Estimates, from a fitted model

For each compound: ML-estimated thermal conductivity k [W/(m K)]; ML-estimated elastic modulus [GPa]
Nb2BiSe4 | 1.73 83
GdCoO<sub>3</sub> | 5.6 236
tetragonal ZnSnSbP (I-42d) | 3.03 78
BeGa1.96Cr0.04O4 | 10.8 264
chalcopyrite magnesium germanium diphosphide | 21.3 87
SiAg<sub>8</sub>Se<sub>6</sub> | 0.247 33.9
hexagonal Sm<sub>3</sub>InS<sub>7</sub>Co (P6<sub>3</sub>) | 1.07 76
ordered Sn<sub>0.125</sub>Si<sub>0.875</sub> | 21.1 130
Ag<sub>2</sub>GeO<sub>2</sub> | 1.84 68
Mn<sub>2</sub>VS<sub>4</sub> | 1.80 80
CsGd(WO<sub>4</sub>)<sub>2</sub> | 2.52 88
Li<sub>2</sub>ZrCrO<sub>6</sub> | 3.17 127
SrSe<sub>3</sub>PbBiF | 0.67 57
As1.75Sb0.25O3 | 1.65 38.6
Sr<sub>3</sub>W<sub>2</sub>O<sub>9</sub> | 1.83 128
monoclinic K<sub>3</sub>Zr<sub>3</sub>S<sub>11</sub> (P2<sub>1</sub>/c) | 1.78 39.9
HoAs2Pd4 | 7.9 97
Si<sub>2</sub>Ru | 16.8 274
RbAg<sub>2</sub>I<sub>3</sub> | 0.164 13.6
MgSiN1.98P0.02Dy0.02O0.03 | 13.7 260
SmNiSb | 2.80 126
CdAlSbO | 2.85 64
Ge<sub>0.91</sub>Mg<sub>2</sub>Si<sub>0.09</sub> | 4.34 103
NaSr<sub>2</sub>BPd<sub>2</sub>F<sub>12</sub> | 1.35 52